Formula	Space group	Method	Remark	Estimated VBM–CBM gap [eV]
Hf4Pd2CuIn	R-3m	ML-r2SCAN	-	0.0
Mn₂PdAu	R3	ML-r2SCAN	-	0.0
RbW₃Bi₄	P1	ML-r2SCAN	-	0.0
Zr6Cu3Ni4Pt3	Aea2	ML-r2SCAN	-	0.0
AlVInAu₈	C2	ML-r2SCAN	-	0.0
KLa₂U₅O₁₈	P-1	ML-r2SCAN+U	-	1.5
Pt₃Co₃Al₂	Cmmm	ML-PBEsol	-	0.0
CoPtO₄	Fdd2	ML-r2SCAN+U	-	0.0
ErCu₄Al	P-6m2	ML-r2SCAN+rVV10	4f levels left out	0.0
Hf₃Cu₅Si₂Ni₃	P-62m	ML-r2SCAN	-	0.0
Au₂AgBi	Pmmn	ML-r2SCAN	-	0.0
Ba₂Pt₃AgGe₄	Amm2	ML-r2SCAN	-	0.0
ScTiAlGa	R-3c	ML-r2SCAN	-	0.0
Ag3InBi2	P-3m1	ML-r2SCAN+rVV10	-	0.0
Bi₂OCl₄	P3₁21	ML-r2SCAN	-	3.6
Li₃Y₈Mn₂Sb₃O₂₄	P-1	ML-r2SCAN+U	-	1.5